# Machine-learning estimates for real and hypothetical materials (not first-principles results)

Crystal, Space group, Method, Result
Hf6Nb9Cr9Ni6C5, Fd-3m, "ML-r2SCAN, quasi-harmonic to first order", direction-averaged linear expansion coefficient αL(300 K) computed with the r2SCAN functional 7.1 ppm/K
Mo3GaC2, Pmc21, "ML-r2SCAN, quasi-harmonic to first order", direction-averaged linear expansion coefficient αL(300 K) computed with the r2SCAN functional 6.8 ppm/K
VPtGa, Cmmm, ML-DFT-r2SCAN, mean linear CTE at 300 K 11.0 ppm/K
CdZn3S4, P-43m, ML-DFT-r2SCAN, mean linear CTE at 300 K 6.8 ppm/K
RbCa3SiGeTe6, I-42m, ML-DFT-r2SCAN, mean linear CTE at 300 K 20.3 ppm/K
K3CeCu3S6, I4/m, "ML-r2SCAN, quasi-harmonic to first order", direction-averaged linear expansion coefficient αL(300 K) computed with the r2SCAN functional 22.4 ppm/K
CuPd2, P-3m1, ML-r2SCAN+rVV10, mean linear CTE at 300 K 12.5 ppm/K
Ge3WN4, P63, "ML-r2SCAN, quasi-harmonic to first order", direction-averaged linear expansion coefficient αL(300 K) computed with the r2SCAN functional 6.2 ppm/K
RuZn3, Pm-3m, ML-DFT-r2SCAN, mean linear CTE at 300 K 12.8 ppm/K
Ba3LaSc4C4, I4mm, "ML-r2SCAN, quasi-harmonic to first order", direction-averaged linear expansion coefficient αL(300 K) computed with the r2SCAN functional 10.4 ppm/K
Sr2VO4F, I41/amd, ML-DFT-r2SCAN, mean linear CTE at 300 K 12.8 ppm/K
Zn3Ag2SbTe4S2, Pmm2, "ML-r2SCAN, quasi-harmonic to first order", direction-averaged linear expansion coefficient αL(300 K) computed with the r2SCAN functional 8.7 ppm/K
Ca2V22Ni7Mo2, F-43m, "ML-r2SCAN, quasi-harmonic to first order", direction-averaged linear expansion coefficient αL(300 K) computed with the r2SCAN functional 7.7 ppm/K
Co10Bi4O3, P4/nmm, "ML-r2SCAN+rVV10, quasi-harmonic to first order", direction-averaged linear expansion coefficient αL(300 K) computed with the r2SCAN functional 14.8 ppm/K
GaTl2As3O12, C2, "ML-r2SCAN, quasi-harmonic to first order", direction-averaged linear expansion coefficient αL(300 K) computed with the r2SCAN functional 6.2 ppm/K
Hf8Ti3Nb5Al12, P-62m, "ML-r2SCAN, quasi-harmonic to first order", direction-averaged linear expansion coefficient αL(300 K) computed with the r2SCAN functional 7.6 ppm/K
Y4GaSbN, Cmcm, "ML-r2SCAN, quasi-harmonic to first order", direction-averaged linear expansion coefficient αL(300 K) computed with the r2SCAN functional 11.6 ppm/K
PrPdPb, P-62m, ML-DFT-r2SCAN, mean linear CTE at 300 K 14.3 ppm/K
Li5B6, Cmmm, "ML-r2SCAN, quasi-harmonic to first order", direction-averaged linear expansion coefficient αL(300 K) computed with the r2SCAN functional 20.9 ppm/K
MnIr3, Pm-3m, ML-DFT-r2SCAN, mean linear CTE at 300 K 8.5 ppm/K
LaCoNi2, Amm2, "ML-r2SCAN, quasi-harmonic to first order", direction-averaged linear expansion coefficient αL(300 K) computed with the r2SCAN functional 12.2 ppm/K
Hf5Te4, I4/m, ML-DFT-r2SCAN, mean linear CTE at 300 K 10.9 ppm/K
antifluorite potassium telluride, -, "ML-r2SCAN+rVV10, quasi-harmonic to first order", direction-averaged linear expansion coefficient αL(300 K) computed with the r2SCAN functional 23.8 ppm/K
LaAsS3, P21/m, "ML-r2SCAN+rVV10, quasi-harmonic to first order", direction-averaged linear expansion coefficient αL(300 K) computed with the r2SCAN functional 14.5 ppm/K